ML-r2SCAN+rVV10 predicts that IS (P-6m2) has a widest phonon gap of 87 cm-1.
ML-r2SCAN predicts that YSiTe3 (R-3) has a widest phonon gap of 144 cm-1.
ML-r2SCAN+U gives NaCeP4O12 (P21/c) a widest phonon gap of 122 cm-1.
ML-r2SCAN+rVV10 gives Co4Cu6SiSn3Te13 (I-42m) a widest phonon gap of 84 cm-1.